Neural-network predictions for materials that may not exist.

At the ML-r2SCAN level, amorphous Sr59Si34Ta7 oxynitride with 14% N (remark: a learned potential made the glass) shows a formation energy per atom (ΔE_f) of -2.9 eV/atom.
According to ML-r2SCAN, amorphous Mg69Al18Si13 oxide (remark: a learned potential made the glass) has a formation energy per atom (ΔE_f) of -2.9 eV/atom.
According to ML-r2SCAN, amorphous SiO2–MgO–Sc2O3 (63.9 mol% SiO2, 31.4 mol% MgO, 4.7 mol% Sc2O3) (remark: a learned potential made the glass) has a formation energy per atom (ΔE_f) of -3.0 eV/atom.
At the ML-r²SCAN+D3 level, amorphous Ge23Si14Sb10Se53 (remark: a learned potential made the glass) shows a formation energy per atom (ΔE_f) of -0.2 eV/atom.
According to ML-r²SCAN+D3, amorphous Ge25S75 (remark: a learned potential made the glass) has a formation energy per atom (ΔE_f) of -0.2 eV/atom.
At the ML-r2SCAN level, amorphous SiO2–Y2O3 (82.4 mol% SiO2, 17.6 mol% Y2O3) (remark: a learned potential made the glass) shows a formation energy per atom (ΔE_f) of -3.2 eV/atom.
According to ML-r²SCAN+D3, amorphous Te63Si21Se16 (remark: a learned potential made the glass) has a formation energy per atom (ΔE_f) of 0.0 eV/atom.
At the ML-r²SCAN+D3 level, amorphous Se51Ge40Si9 (remark: a learned potential made the glass) shows a formation energy per atom (ΔE_f) of -0.2 eV/atom.
According to ML-r2SCAN, amorphous Se68Al32 oxynitride with 37% N (remark: a learned potential made the glass) has a formation energy per atom (ΔE_f) of -1.5 eV/atom.
At the ML-r²SCAN+D3 level, amorphous Ge20As17S63 (remark: a learned potential made the glass) shows a formation energy per atom (ΔE_f) of -0.2 eV/atom.
At the ML-r2SCAN level, Si0.87Sr0.13O1.014N0.571 glass (remark: a learned potential made the glass) shows a formation energy per atom (ΔE_f) of -2.2 eV/atom.
At the ML-r2SCAN level, amorphous Si0.61Ta0.31Al0.08O1.59N0.35 (remark: a learned potential made the glass) shows a formation energy per atom (ΔE_f) of -2.5 eV/atom.
At the ML-r²SCAN+D3 level, amorphous S59Ge20Ga16Si5 (remark: a learned potential made the glass) shows a formation energy per atom (ΔE_f) of -0.5 eV/atom.
According to ML-r²SCAN+D3, amorphous Sb63As22Te10Si5 (remark: a learned potential made the glass) has a formation energy per atom (ΔE_f) of 0.0 eV/atom.
According to ML-r2SCAN, amorphous Al oxynitride with 40% N (remark: a learned potential made the glass) has a formation energy per atom (ΔE_f) of -2.3 eV/atom.
At the ML-r²SCAN+D3 level, amorphous Se38As29Ge21Ga12 (remark: a learned potential made the glass) shows a formation energy per atom (ΔE_f) of -0.2 eV/atom.